A fitted model's guesses

Calculations on Co16Mo9Pt5Rh9 in P63/m with ML-r2SCAN+rVV10 yield a bulk modulus B of 258 GPa.

Calculations on Cu vacancy in BiCuPtS3 in P212121 with ML-DD-RSH-CAM (remark: further charges may be stable) yield an ε(0/−) − E<sub>v</sub> of 0.00 eV.

With ML-r2SCAN, we obtain for non-crystalline Ba<sub>0.8</sub>Al<sub>0.2</sub>O<sub>1.1</sub> (remark: a learned potential made the glass) a DC dielectric constant of 16.6.

Calculations on Ni<sub>6</sub>MnO<sub>8</sub> in Cmmm with ML-r2SCAN+U and HSE06 yield a high-frequency dielectric constant of 5.13.

With ML-r2SCAN, we obtain for Gd<sub>3</sub>CrIn<sub>9</sub>GaSiO<sub>23</sub> in P2<sub>1</sub> a shear modulus of 65 GPa.

Calculations on BaAs<sub>2</sub>S<sub>4</sub> in P2<sub>1</sub>/c with ML-r2SCAN+rVV10 yield a bulk modulus B of 29.7 GPa.

With ML-r2SCAN, we obtain for Pd in hcp Co at 700 K a grain-boundary segregation free energy ΔG<sub>seg</sub> of -0.26 eV.

With ML-r2SCAN, we obtain for a-Fe<sub>0.65</sub>Hf<sub>0.21</sub>Ni<sub>0.14</sub> (remark: a learned potential made the glass; the modulus is about 15% above a fully relaxed glass's) a modulus of elasticity of 129 GPa.

With ML-r2SCAN with HSE06 band edges, we obtain for the Pb<sub>O</sub> defect in alpha-pentalithium aluminate (remark: further charges may be stable) an ε(+/0) − E<sub>v</sub> of 3.41 eV.

Calculations on Pt<sub>9</sub>Ge<sub>4</sub>B<sub>2</sub> in I-42m with ML-r2SCAN, quasi-harmonic to first order yield a direction-averaged linear expansion coefficient α<sub>L</sub>(300 K) computed with the r2SCAN functional of 9.1 ppm/°C.

With ML-r2SCAN+rVV10, we obtain for CaIr2B2 in Fddd a shear modulus of 65 GPa.

Calculations on HfW<sub>7</sub>Si<sub>16</sub>O<sub>48</sub> in C2 with ML-r2SCAN+U yield a shear modulus of 54 GPa.

With ML-r2SCAN, we obtain for Si<sub>6</sub>Mo<sub>5</sub>P<sub>6</sub>W<sub>5</sub> in R3 a bulk resistivity at room temperature of 70 μΩ cm.

With ML-r2SCAN+rVV10, we obtain for Cu2C3N3H5I2 in P-1 an electron effective mass of 2.70 m_0.

With ML-r2SCAN, we obtain for AgAuGa<sub>14</sub> in Amm2 a predicted band-gap energy of 0.00 eV.

With ML-r2SCAN on a learned potential's paths, we obtain for Ge migration by the vacancy mechanism in Lu2GeO5 in P21/c (charge: 2, path: the easiest) a migration barrier of 1.75 eV.

With ML-r2SCAN+rVV10 with HSE06 band edges, we obtain for Rh(111) on top of ZrO<sub>2</sub>(100) (polar orthorhombic hafnia structure) a barrier height Φ<sub>Bn</sub> of 1.97 eV.

With ML-r2SCAN with HSE06 band edges, we obtain for the Ge<sub>C</sub> defect in Ag<sub>4</sub>CO<sub>4</sub> in Aea2 (remark: further charges may be stable) an ε(+/0) − E<sub>v</sub> of 0.25 eV.

Calculations on CaCo2N2 in I4/mcm with ML-r2SCAN yield a shear modulus of 47.8 GPa.

With ML-HSE06, we obtain for CaBi<sub>2</sub>NpO<sub>8</sub> in Cmmm a predicted band-gap energy of 0.00 eV.

With ML-HSE06, we obtain for BeSiGe in C2/c a predicted band-gap energy of 0.09 eV.

Calculations on the Cl<sub>O</sub> defect in strontium peroxide in Pnma with ML-r2SCAN with HSE06 band edges (remark: further charges may be stable) yield an ε(+/0) − E<sub>v</sub> of 1.12 eV.

With ML-r2SCAN with HSE06 band edges, we obtain for VNi2Ga on ZnSe(110) (remark: this method failed a lab check) a barrier height Φ<sub>Bn</sub> of 0.76 eV.

Calculations on Re3B on Ge(110) with ML-r2SCAN yield an interfacial energy σ of 1.69 J/m^2.

With ML-HSE06 with spin–orbit coupling, we obtain for the interface of Si<sub>1−x</sub>Ge<sub>x</sub> (x = 0.125) with Si<sub>1−x</sub>Ge<sub>x</sub> (x = 0.96875) (substrate: Al<sub>0.125</sub>Ga<sub>0.875</sub>As(110)) (remark: this method failed a lab check) a VBM of Si<sub>0.875</sub>Ge<sub>0.125</sub> relative to Si<sub>0.03125</sub>Ge<sub>0.96875</sub> of -0.51 eV.

Calculations on the Sc<sub>i</sub> defect in BaScON in P4/nmm with ML-r2SCAN with HSE06 band edges (remark: further charges may be stable) yield an ε(+/0) − E<sub>v</sub> of 2.43 eV.

With ML-r2SCAN, we obtain for Ta<sub>6</sub>Ga<sub>2</sub>Ge<sub>9</sub>As in C2 a shear modulus of 116 GPa.

Calculations on Cd<sub>3</sub>Ga<sub>2</sub>Sn<sub>3</sub>S<sub>9</sub> in I-4 with ML-r2SCAN+rVV10 (remark: without LO-TO splitting) yield a highest Γ-point phonon frequency of 345 cm⁻¹.

With ML-r2SCAN with HSE06 band edges, we obtain for a HfRh contact to Ga<sub>2</sub>AsP(001) (remark: this method failed a lab check) a barrier height Φ<sub>Bn</sub> of 0.91 eV.

Calculations on the Be<sub>3</sub>Mo–a-HfO<sub>2</sub> interface with ML-r2SCAN (remark: a learned potential made the glass; this method failed a lab check) yield an EWF of 3.66 eV.

Calculations on Nb<sub>3</sub>SeS<sub>3</sub> in P-3m1 with ML-r2SCAN+rVV10 yield a predicted band-gap energy of 0.00 eV.

With ML-r2SCAN, we obtain for MgLa<sub>6</sub>Ga<sub>6</sub> in P6/mmm a predicted band-gap energy of 0.00 eV.